amorphous C89La11 oxynitride with 20% N
functional: ML-r2SCAN
remark: a learned potential made the glass
static dielectric constant ε$_{0}$: 8.4

amorphous Ge27Sb6Se49Ga18
functional: ML-r2SCAN
remark: a learned potential made the glass
static dielectric constant ε$_{0}$: 18.7

melt-quenched amorphous (WO$_{3}$)$_{0.817}$(ZrO$_{2}$)$_{0.136}$(B$_{2}$O$_{3}$)$_{0.047}$
functional: ML-r2SCAN
remark: a learned potential made the glass
static dielectric constant ε$_{0}$: 10.9

amorphous Ge39Si61
functional: ML-r2SCAN
remark: a learned potential made the glass
static dielectric constant ε$_{0}$: 16.7

melt-quenched amorphous (SnO$_{2}$)$_{0.844}$(Al$_{2}$O$_{3}$)$_{0.116}$(Ga$_{2}$O$_{3}$)$_{0.04}$
functional: ML-r2SCAN
remark: a learned potential made the glass
static dielectric constant ε$_{0}$: 13.5

amorphous Co89Nb11 oxide
functional: ML-r2SCAN
remark: a learned potential made the glass
static dielectric constant ε$_{0}$: 15.2

melt-quenched amorphous Ta$_{26}$Ge$_{54}$Se$_{20}$
functional: ML-r2SCAN
remark: a learned potential made the glass
static dielectric constant ε$_{0}$: 20.6

amorphous Pb66Si18Al12Hf4 oxide
functional: ML-r2SCAN
remark: a learned potential made the glass
static dielectric constant ε$_{0}$: 16.4

melt-quenched amorphous (B$_{2}$O$_{3}$)$_{0.298}$(SiO$_{2}$)$_{0.582}$(P$_{2}$O$_{5}$)$_{0.121}$
functional: ML-r2SCAN
remark: a learned potential made the glass
static dielectric constant ε$_{0}$: 3.84

melt-quenched amorphous (WO$_{3}$)$_{0.365}$(In$_{2}$O$_{3}$)$_{0.176}$(ZnO)$_{0.271}$(SnO$_{2}$)$_{0.188}$
functional: ML-r2SCAN
remark: a learned potential made the glass
static dielectric constant ε$_{0}$: 14.5

melt-quenched amorphous Al$_{0.85}$Si$_{0.1}$B$_{0.05}$O$_{1.287}$N$_{0.175}$
functional: ML-r2SCAN
remark: a learned potential made the glass
static dielectric constant ε$_{0}$: 8.2

melt-quenched amorphous Si$_{80}$N$_{20}$ (2.577 g/cm3)
functional: ML-r2SCAN
remark: a learned potential made the glass
static dielectric constant ε$_{0}$: 16.8